Estimates for ideal, clean interfaces

Calculations on Fe(110) on Ta-ended Ta2AlC(0001) (211 MAX structure) with surrogate r2SCAN+rVV10 (remark: this method has passed no lab check, and failed one on pairs that react) yield a work of separation of 5.1 J m⁻².
Calculations on a film of cubic MgAg(100) on cubic YSb(100) with surrogate r2SCAN+rVV10 yield a work of separation of 1.22 J m⁻².